Approximate values from a learned model for possibly hypothetical materials (not simulated directly).

[ML-r2SCAN] interface between Mg3La and Si(111): interfacial energy per unit area (γ_int) = -0.03 J m-2
[ML-r2SCAN] interface between Er3Si5 and AlP(110): interfacial energy per unit area (γ_int) = 0.16 J m-2
[ML-r2SCAN] interface between YSb and Ga2AsSb(110): interfacial energy per unit area (γ_int) = 0.48 J m-2
[ML-r2SCAN] interface between Ba and InGaAs2(110): interfacial energy per unit area (γ_int) = -2.33 J m-2
[ML-r2SCAN] interface between Mo2S3 and CdTe(001): interfacial energy per unit area (γ_int) = 0.44 J m-2
[ML-r2SCAN] interface between Ta2C and ZnSe(001): interfacial energy per unit area (γ_int) = 0.98 J m-2
[ML-r2SCAN] interface between EuSi2 and Si(110), with segregated Au: interfacial energy per unit area (γ_int) = 0.84 J m-2
[ML-r2SCAN] interface between ScAu and AlGaN2(000-1): interfacial energy per unit area (γ_int) = 0.16 J m-2
[ML-r2SCAN] interface between CaAg and GaP(110): interfacial energy per unit area (γ_int) = -0.69 J m-2
[ML-r2SCAN] interface between PtGe2 and AlGaAs2(001): interfacial energy per unit area (γ_int) = 0.72 J m-2
[ML-r2SCAN] Yb on diamond(110): interfacial energy per unit area (γ_int) = 3.35 J m-2
[ML-r2SCAN] TaGe2 on Ga2AsSb(001): interfacial energy per unit area (γ_int) = 1.14 J m-2